Machine-learning estimates, not calculations

Crystal & Symmetry & System & Theory & Result \\
\hline
wurtzite GaN & P63mc & La replacing a Ga atom next to an extra, interstitial O atom & estimated HSE06 & binding energy (positive if they attract) (Fermi level at the valence band's top) 0.52 eV \\
alpha-quartz SiO2 & P3221 & nearest-neighbour configuration of Nb on the Si sublattice and Ge at a site normally held by Si & ML-estimated HSE06 & binding energy (positive if they attract) (Fermi level at the valence band's top) 0 eV \\
ZB GaAs & - & Ga atom occupying an As site beside Cl substituting for As & ML-HSE06 & reaction energy gain for Cl_As(+2) + Ga_As(-2) → Cl_As–Ga_As(0) 1.23 eV \\
hafnon, HfSiO4 & - & 1NN complex of substitutional Sn on the Si site with a vacant Hf site & estimated HSE06 & charge-conserving binding energy for Sn_Si(0) + v_Hf(-4) → Sn_Si–v_Hf(-4) 0.55 eV \\
diamond cubic Si & Fd-3m & In on the Si site next to Sc in place of one Si atom & ML-predicted HSE06 & binding energy when E_F lies at mid-gap 0.55 eV \\
monoclinic HfO2 & P21/c & W_Hf-K_i pair & ML-HSE06 & binding energy when E_F lies at the host's own trapped hole's level -0.19 eV \\
Hf0.5Zr0.5O2 in hafnia's polar orthorhombic form, with Hf and Zr in alternate (001) planes & - & substitutional Ge on the Zr site and the I-on-O substitution on neighbouring sites & estimated HSE06 & binding energy associated with Ge_Zr(0) + I_O(+3) → Ge_Zr–I_O(+3) 1.36 eV \\
zinc-blende InP & - & Mn atom at an interstitial site beside Mn at an In site & ML-HSE06 & binding energy of the -1 complex 0.74 eV \\
β-Ga2O3 & - & complex of zirconium replacing a gallium atom and a Cl_i interstitial & ML-HSE06 & energy released by the reaction Zr_Ga(+1) + Cl_i(-1) → Zr_Ga–Cl_i(0) 0.98 eV \\
wurtzite AlN & - & nearest-neighbour pair of interstitial Cl and Hf occupying one Al site & estimated HSE06 & complex binding energy, Hf_Al(+1) + Cl_i(0) → Hf_Al–Cl_i(+1) 0.63 eV \\
θ-Al2O3 & - & Li_Al-Mo_Al complex & ML-estimated HSE06 & binding energy of the pair in charge state +1 2.44 eV \\
MgO & Fm-3m & complex of Be at a site normally held by Mg and the H_i defect at nearest-neighbour separation & ML-estimated HSE06 & complex binding energy, Be_Mg(0) + H_i(-1) → Be_Mg–H_i(-1) 1.57 eV \\
wurtzite ZnO & - & Sc substituting for Zn beside C substituting for Zn & estimated HSE06 & energy lowering upon pairing, C_Zn(0) + Sc_Zn(+1) → C_Zn–Sc_Zn(+1) 0.57 eV \\
rutile SnO2 & P42/mnm & nearest-neighbor pair of Ta on the Sn site and O replacing a Sn atom & ML-HSE06 & pair binding energy at total charge +3 0.04 eV \\
alpha-quartz GeO2 & P3121 & Li_i interstitial beside interstitial chromium & surrogate HSE06 & energy lowering upon pairing, Cr_i(0) + Li_i(0) → Cr_i–Li_i(0) 1.54 eV \\
hexagonal La2O3 & - & C_O-V_O complex & surrogate HSE06 & binding energy (attraction positive) for C_O(+6) + v_O(+2) → C_O–v_O(+8) -1.51 eV \\